Surrogate-model predictions

| compound | functional | remark | work of separation W_sep [J m⁻²] |
|---|---|---|---|
| YAg(100) [Pm-3m]/La3TaO7(001) [Cmcm] junction | ML-estimated r2SCAN+rVV10 | this method failed a lab check: work of separation | 2.08 |
| Cs2GeF6(111) [Fm-3m]/SrMnO3(111) [Pm-3m] junction | ML-estimated r2SCAN+rVV10 | - | 0.45 |
| Au(111) [Fm-3m]/Hf5Al3N(0001) [P6_3/mcm] junction | ML-estimated r2SCAN+rVV10 | - | 3.68 |
| Ti(0001) [P6_3/mmc]/MgAl2C2(0001) [P-3m1] junction | ML-estimated r2SCAN+rVV10 | this method failed a lab check: work of separation | 2.62 |
| Cu3Au(111) on Ti2N(110) (anti-rutile type) | ML-estimated r2SCAN+rVV10 | this method has passed no lab check, and failed one on pairs that react | 3.21 |
| Ti5Si3(10-10) [P6_3/mcm]/Th(110) [Fm-3m] junction | ML-estimated r2SCAN+rVV10 | - | 2.85 |
| TiGe2(010) [Fddd]/Ga(001) [Cmce] junction | ML-estimated r2SCAN+rVV10 | - | 1.51 |
| ScB2(10-11) [P6/mmm]/Sc2S3(001) [Fddd] junction | ML-estimated r2SCAN+rVV10 | this method failed a lab check: work of separation | 1.36 |
| Ti3AlC2(0001) [P6_3/mmc]/Pd7Se2(10-1) [P2_1/c] junction | ML-estimated r2SCAN+rVV10 | - | 4.64 |
| Na(110) [Im-3m]/TiGa3(112) [I4/mmm] junction | ML-estimated r2SCAN+rVV10 | - | 1.09 |
| R-3m KLaO2(0001) on F-43m GaP(111)A | ML-estimated r2SCAN+rVV10 | - | 0.41 |
| R3m ZrCl2(0001) on P-6m2 GaSe(0001) | ML-estimated r2SCAN+rVV10 | - | 0.24 |
| Sn(101) [I4_1/amd]/CdSnP2(101) [I-42d] junction | ML-estimated r2SCAN+rVV10 | this method failed a lab check: work of separation | 1.01 |
| Fm-3m ScSb(100) on Fd-3m MgRh2O4(100) | ML-estimated r2SCAN+rVV10 | this method failed a lab check: work of separation | 3.16 |
| Pd(111) on SrO-terminated SrTiO3(001) (cubic perovskite type) | ML-estimated r2SCAN+rVV10 | this method failed a lab check: a work of adhesion's change between two substrates | 1.08 |
| NaN3(11-20) [R-3m]/Ca4P2O(110) [I4/mmm] junction | ML-estimated r2SCAN+rVV10 | - | 0.52 |
| Cu2CdGeSe4(001) [I-42m]/Ba3TiS5(001) [I4/mcm] junction | ML-estimated r2SCAN+rVV10 | - | 0.74 |
| Pt2Si(100) [I4/mmm]/RuP2(101) [Pnnm] junction | ML-estimated r2SCAN+rVV10 | this method failed a lab check: work of separation | 2.58 |
| Nb3Ge(110) [Pm-3n]/Na(110) [Im-3m] junction | ML-estimated r2SCAN+rVV10 | - | 1.4 |
| FeCo(110) [Pm-3m]/Mo2B(211) [I4/mcm] junction | ML-estimated r2SCAN+rVV10 | - | 5.09 |
| Zr3Al3C5(0001) [P6_3/mmc]/Ca3AsN(110) [Pnma] junction | ML-estimated r2SCAN+rVV10 | this method failed a lab check: work of separation | 1.09 |
| Ba3V2O8(01-15) [R-3m]/ScVO4(101) [I4_1/amd] junction | ML-estimated r2SCAN+rVV10 | - | 1.28 |
| VTc(111) [Pm-3m]/CuAl2(110) [I4/mcm] junction | ML-estimated r2SCAN+rVV10 | - | 4.51 |
| ZrSi2(001) [Cmcm]/Hf(10-11) [P6_3/mmc] junction | ML-estimated r2SCAN+rVV10 | - | 3.99 |